Surrogate-model predictions for materials that may not exist (not calculations)

When the interface of Zn₀.₃₇₅Cd₀.₆₂₅Se with AlAs₀.₄₃₇₅Sb₀.₅₆₂₅, (110) orientation, at the in-plane lattice constant of CdSe₀.₆₈₇₅Te₀.₃₁₂₅ is calculated with ML-HSE06 + spin-orbit coupling (remark: this method failed a lab check), the hole barrier from the first layer into the second is -0.93 eV.
When Cmcm TiSi2(010) on C2/c Lu2SiO5(11-1) is calculated with ML-r2SCAN+rVV10 with HSE06 band edges (remark: this method failed a lab check), the electron barrier is 1.77 eV.
When bismuth dissolved at low concentration in phosphorus in Cmce, #64 is calculated with ML-r2SCAN+rVV10, the heat of solution from its element is 1.42 eV.
We ran ML-r2SCAN+rVV10 with HSE06 band edges on W(110) on an YVO₄(100) (zircon type) substrate and found that its electron barrier is 0.39 eV.
When the point defect V_N× in Zr₈H₃N₂ in C2/m, #12 (nitrogen chemical potential at its upper limit) is calculated with ML-r2SCAN, the formation energy is 4.02 eV.
When Y₂Mg₃In in R3̄m, #166 is calculated with ML-r2SCAN, the bulk modulus is 51.6 GPa.
We ran ML-r2SCAN on amorphous Sb62Ga4Se34 (remark: a learned potential made the glass) and found that its static dielectric constant is 38.0.
We ran ML-r2SCAN+rVV10 on amorphous 57.1ZrO₂-18.8La₂O₃-11Y₂O₃-13SiO₂ (mol%) (remark: a learned potential made the glass) and found that its Young's modulus is 107 GPa.
When Ca₂PuMgTi₂O₉ in P2₁/c, #14 is calculated with ML-r2SCAN, the formation energy is -3.37 eV/atom.
We ran ML-r2SCAN on SrY4Fe3C3 in P4/m and found that its mean linear thermal expansion at 300 K is 7.7 ppm/K.
We ran ML-r2SCAN+rVV10 on S₁₂H₁₀BrNO₂Cr in P1̄, #2 and found that its mean electron effective mass is 8.4 m_e.
We ran ML-r2SCAN on a Pt₃Sn gate electrode on a-HfO₂ (remark: a learned potential made the glass; this method failed a lab check) and found that its effective work function is 4.77 eV.
We ran ML-r2SCAN on the point defect V_Ru× in Pu₂Zr₃Ru₁₄O₃₆ in I4/m, #87 (ruthenium chemical potential at its upper limit) and found that its formation energy is 2.07 eV.
When the (01-12) surface of Zr3OP in R-3 is calculated with ML-r2SCAN, the work function is 3.29 eV.
We ran ML-r2SCAN+rVV10 on amorphous Ag50Ga34Si16 oxide (remark: a learned potential made the glass) and found that its density is 5.71 g/cm³.
We ran ML-r2SCAN+rVV10 on Si₁₆H₂₀Cl₂NiO₁₀ in R3̄m, #166 and found that its predicted band gap is 2.41 eV.